Learned estimates of DFT results for known or invented materials:

Within ML-DFT (r2SCAN), NiCo$_{2}$BN in P4/mmm is found to have a ratio of bulk to shear moduli (K/G) of 2.30. BMnPO in Cmc2$_{1}$ was studied in ML-hybrid DFT (HSE06), where its reflectance R (hν < E$_{g}$) equals 0.231.